Surrogate-model predictions

According to surrogate HSE06, the Ag_Ti-V_O pair in anatase (TiO2) has a binding energy (positive if they attract) (Ag_Ti(-1) + v_O(+2) → Ag_Ti–v_O(+1)) of 0.79 eV.
According to estimated HSE06, the nearest-neighbour pair of Na occupying one Ga site and Al on the Ga sublattice in crystalline InGaZnO4, with Ga and Zn ordered in rows has an energy lowering upon pairing, Al_Ga(0) + Na_Ga(+1) → Al_Ga–Na_Ga(+1) of 0.15 eV.